These calculated values have been blurred a little, so none is exact

Task: estimate the approximate HSE06 hybrid DFT result for a complex of the O self-interstitial and the O self-interstitial in ferroelectric orthorhombic HfO₂.
Answer: binding energy (positive if they attract) (O_i(0) + O_i(0) → O_i–O_i(0)) 0.04 eV